A fitted model's guesses for materials that may not exist (not first-principles results)

With ML-r2SCAN with hybrid band edges, we obtain for the a-HfZnO$_3$/4H-SiC heterojunction (remark: a learned potential made the glass; this method failed a lab check) a conduction band offset of HfZnO$_3$ with respect to 4H-SiC of -0.15 eV.
With ML-r2SCAN with hybrid band edges, we obtain for the a-Sr$_{0.6}$Zr$_{0.4}$O$_{1.02}$N$_{0.25}$/single-layer WSe$_2$ heterojunction (remark: a learned potential made the glass; this method failed a lab check) a conduction band offset of Sr$_{0.6}$Zr$_{0.4}$O$_{1.02}$N$_{0.25}$ with respect to WSe$_2$ of 2.47 eV.
Calculations on the a-Hf$_{0.7}$Sc$_{0.3}$O$_{1.13}$N$_{0.48}$/4H-SiC heterojunction with ML-r2SCAN with hybrid band edges (remark: a learned potential made the glass; this method failed a lab check) yield a conduction band offset of Hf$_{0.7}$Sc$_{0.3}$O$_{1.13}$N$_{0.48}$ with respect to 4H-SiC of 0.13 eV.
With ML-r2SCAN with hybrid band edges, we obtain for the a-Si$_{0.7}$Al$_{0.3}$O$_{1.13}$As$_{0.48}$/GaN heterojunction (remark: a learned potential made the glass; this method failed a lab check) a conduction band offset of Si$_{0.7}$Al$_{0.3}$O$_{1.13}$As$_{0.48}$ with respect to GaN of 2.85 eV.
With ML-r2SCAN with hybrid band edges, we obtain for the a-B$_2$O$_3$/InGaP$_2$ heterojunction (remark: a learned potential made the glass; this method failed a lab check) a conduction band offset of B$_2$O$_3$ with respect to InGaP$_2$ of 4.40 eV.
With ML-r2SCAN with hybrid band edges, we obtain for amorphous Ga0.9Nb0.1O1.6 on InP (remark: a learned potential made the glass; this method failed a lab check) a conduction band offset of Ga$_{0.9}$Nb$_{0.1}$O$_{1.6}$ with respect to InP of 0.87 eV.
Calculations on the a-B$_{0.7}$Si$_{0.3}$N$_{1.1}$/4H-SiC heterojunction with ML-r2SCAN with hybrid band edges (remark: a learned potential made the glass; this method failed a lab check) yield a conduction band offset of B$_{0.7}$Si$_{0.3}$N$_{1.1}$ with respect to 4H-SiC of 1.98 eV.
Calculations on the a-Nd$_2$Ti$_2$O$_7$/GaN heterojunction with ML-r2SCAN with hybrid band edges (remark: a learned potential made the glass; this method failed a lab check; 4f levels left out) yield a conduction band offset of Nd$_2$Ti$_2$O$_7$ with respect to GaN of 1.24 eV.
Calculations on the a-SiO$_{0.44}$N$_{1.04}$/single-layer WS$_2$ heterojunction with ML-r2SCAN with hybrid band edges (remark: a learned potential made the glass; this method failed a lab check) yield a conduction band offset of Si$_1$O$_{0.44}$N$_{1.04}$ with respect to WS$_2$ of 1.90 eV.
Calculations on the a-Nd$_{0.9}$Sn$_{0.1}$O$_{1.55}$/single-layer WSe$_2$ heterojunction with ML-r2SCAN with hybrid band edges (remark: a learned potential made the glass; this method failed a lab check; 4f levels left out) yield a conduction band offset of Nd$_{0.9}$Sn$_{0.1}$O$_{1.55}$ with respect to WSe$_2$ of 2.51 eV.
Calculations on the a-Al$_{0.8}$Er$_{0.2}$O$_{1.5}$/4H-SiC heterojunction with ML-r2SCAN with hybrid band edges (remark: a learned potential made the glass; this method failed a lab check; 4f levels left out) yield a conduction band offset of Al$_{0.8}$Er$_{0.2}$O$_{1.5}$ with respect to 4H-SiC of 0.90 eV.
With ML-r2SCAN with hybrid band edges, we obtain for the a-Si$_{0.6}$Ca$_{0.4}$O$_{1.6}$/4H-SiC heterojunction (remark: a learned potential made the glass; this method failed a lab check) a conduction band offset of Si$_{0.6}$Ca$_{0.4}$O$_{1.6}$ with respect to 4H-SiC of 1.94 eV.
Calculations on the a-Al$_{0.9}$La$_{0.1}$O$_{0.91}$N$_{0.39}$/GaSb heterojunction with ML-r2SCAN with hybrid band edges (remark: a learned potential made the glass; this method failed a lab check) yield a conduction band offset of Al$_{0.9}$La$_{0.1}$O$_{0.91}$N$_{0.39}$ with respect to GaSb of 2.05 eV.
Calculations on the a-La$_{0.8}$Tb$_{0.2}$O$_{1.5}$/single-layer MoTe$_2$ heterojunction with ML-r2SCAN with hybrid band edges (remark: a learned potential made the glass; this method failed a lab check; 4f levels left out) yield a conduction band offset of La$_{0.8}$Tb$_{0.2}$O$_{1.5}$ with respect to MoTe$_2$ of 3.13 eV.
Calculations on the a-Nb$_2$Ti$_2$O$_9$/Si$_3$Ge heterojunction with ML-r2SCAN with hybrid band edges (remark: a learned potential made the glass; this method failed a lab check) yield a conduction band offset of Nb$_2$Ti$_2$O$_9$ with respect to Si$_3$Ge of 0.32 eV.
Calculations on the a-Al$_{0.8}$Y$_{0.2}$O$_{1.5}$/Ga$_2$AsSb heterojunction with ML-r2SCAN with hybrid band edges (remark: a learned potential made the glass; this method failed a lab check) yield a conduction band offset of Al$_{0.8}$Y$_{0.2}$O$_{1.5}$ with respect to Ga$_2$AsSb of 2.59 eV.
Calculations on the a-Nb$_{0.8}$Si$_{0.2}$O$_{2.4}$/single-layer WSe$_2$ heterojunction with ML-r2SCAN with hybrid band edges (remark: a learned potential made the glass; this method failed a lab check) yield a conduction band offset of Nb$_{0.8}$Si$_{0.2}$O$_{2.4}$ with respect to WSe$_2$ of -0.42 eV.
With ML-r2SCAN with hybrid band edges, we obtain for the a-Ga$_{0.6}$Si$_{0.4}$O$_{1.7}$/Ga$_2$AsP heterojunction (remark: a learned potential made the glass; this method failed a lab check) a conduction band offset of Ga$_{0.6}$Si$_{0.4}$O$_{1.7}$ with respect to Ga$_2$AsP of 0.72 eV.
With ML-r2SCAN with hybrid band edges, we obtain for amorphous Zr0.8Y0.2O1.9 on 4H-SiC (remark: a learned potential made the glass; this method failed a lab check) a conduction band offset of Zr$_{0.8}$Y$_{0.2}$O$_{1.9}$ with respect to 4H-SiC of 0.29 eV.
With ML-r2SCAN with hybrid band edges, we obtain for the a-Gd$_2$Sr$_2$O$_5$/4H-SiC heterojunction (remark: a learned potential made the glass; this method failed a lab check) a conduction band offset of Gd$_2$Sr$_2$O$_5$ with respect to 4H-SiC of -0.45 eV.
With ML-r2SCAN with hybrid band edges, we obtain for amorphous Sc0.5Ta0.5O1.22N0.52 on 4H-SiC (remark: a learned potential made the glass; this method failed a lab check) a conduction band offset of Sc$_{0.5}$Ta$_{0.5}$O$_{1.22}$N$_{0.52}$ with respect to 4H-SiC of -0.24 eV.
Calculations on amorphous Mg0.7Sc0.3O1.15 on SiGe3 with ML-r2SCAN with hybrid band edges (remark: a learned potential made the glass; this method failed a lab check) yield a conduction band offset of Mg$_{0.7}$Sc$_{0.3}$O$_{1.15}$ with respect to SiGe$_3$ of 2.30 eV.
With ML-r2SCAN with hybrid band edges, we obtain for the a-Ga$_{0.7}$Al$_{0.3}$O$_{1.5}$/single-layer MoS$_2$ heterojunction (remark: a learned potential made the glass; this method failed a lab check) a conduction band offset of Ga$_{0.7}$Al$_{0.3}$O$_{1.5}$ with respect to MoS$_2$ of 0.63 eV.
With ML-r2SCAN with hybrid band edges, we obtain for amorphous BaO on monolayer WS2 (remark: a learned potential made the glass; this method failed a lab check) a conduction band offset of BaO with respect to WS$_2$ of 2.38 eV.